Surrogate-model predictions

α-quartz SiO2, Zr_Si-Cr_i pair by surrogate HSE06 (remark: shallow levels aren't counted) => transition level above valence band (+1/0) 4.55 eV
bixbyite In2O3, barium replacing an indium atom next to cadmium in place of one indium atom by ML-estimated HSE06 => complex binding energy for total charge -1 0.44 eV
HfO2 [Pca21], vacancy-mediated phosphorus diffusion, polar orthorhombic, on O's site, paired with a vacancy of O, charge -1 by surrogate r2SCAN => hopping barrier for long-range diffusion 2.84 eV
C-type Sc2O3, Lu on Sc's site next to interstitial Cl by estimated HSE06 => binding energy (positive if they attract) (between neutral defects) 0.2 eV